To the reader: each result here is what a machine-learned model estimates the named functional would give, not a calculation or measurement. Some random noise has been added.

For the work of separation of the Cu(001)/C-ended tungsten carbide-type WC(0001) interface with 1.3e15 atoms/cm² of Si (remark: this method has passed no lab check, and failed one on pairs that react), ML-estimated r2SCAN+rVV10 yields 2.9 J/m2.
The ML-estimated HSE06 value of the binding energy (drop in energy from two distant neutral defects to one neutral pair) for a defect pair in germanium with one Mo atom in an interstitial position next to an extra Nb atom between lattice sites is 1.77 eV.
In this work, the neutral-pair binding energy (positive when the pair is more stable than its separate neutral parts) for a single Ti adatom captured by the Mo monovacancy in monolayer MoTe2 at the ML-estimated HSE06 level is 4.40 eV.
With the ML-estimated HSE06 functional, the defect binding energy (pair and separate parts all uncharged, positive means bound) for the Sc_i defect next to a single Sb atom replacing Ti in rutile TiO2 works out to -0.30 eV.
Within the ML-estimated r2SCAN approximation, the energy of segregation (dopant at the optimal interface site minus dopant in the semiconductor) for substitutional Al placed at the LaGe-on-Si(001) interface (remark: an idealized interface) takes the value about -0.7 eV.
The ML-estimated HSE06 result for the total vacancy-dopant binding energy of the SnInV complex in Ge (Fd-3m) (remark: all defects neutral) is about 1.8 eV.
The ML-estimated HSE06 data give the defect binding energy (pair and separate parts all uncharged, positive means bound) for Mg occupying one Si site as a nearest neighbour of the Ru_i defect in SiGe (F-43m) as 1.65 eV.
We report the ML-estimated HSE06 pairwise binding energy for SiGe, ordered as zinc blende (the real alloy is random) containing the Al_i defect and a single Pd atom replacing Ge as nearest neighbours (remark: all defects neutral) as about 2.03 eV.
Note on W(110) in contact with N-ended tungsten carbide-type TaN(10-12) across an interface containing a sheet density of 9.4e14 O atoms per cm² (remark: this method has passed no lab check, and failed one on pairs that react): relaxed work of separation (impurity left on the energetically preferred surface) with ML-estimated r2SCAN+rVV10 is 1.49 J/m².
For the TiN(001)/polar orthorhombic hafnia-type ZrO2(210) stack with 7.8 atoms of Cr per square nanometre between the layers (remark: not checked against measurements), we find the ML-estimated r2SCAN relaxed separation work to be 1.7 J/m².
ML-estimated r2SCAN puts the work of separation (relaxed, with the impurity staying on whichever surface gives the lower energy) for the Sn(100)/wurtzite-type ZnO(10-10) junction incorporating 6.0 Al atoms per square nanometre (remark: not checked against measurements) at 1.1 J/m2.
The entry for an interstitial Pd atom bound to a single B4V defect in germanium records the ML-estimated HSE06 interstitial trapping energy (energy before capture minus energy after, neutral charge states throughout) as 2.6 eV.
Entry for Co(0001) in contact with fluorite-type ThO2(111) across an interface containing 2.1 atoms of F per square nanometre (remark: not checked against measurements): ML-estimated r2SCAN relaxed work of separation = about 0.88 J/m2.
[ML-estimated r2SCAN] The solute segregation energy (energy with the dopant at its preferred interface site less that with it in the semiconductor) for the W_i defect in the interfacial region of Os/Si(110) (remark: an idealized interface) is about -2.3 eV.
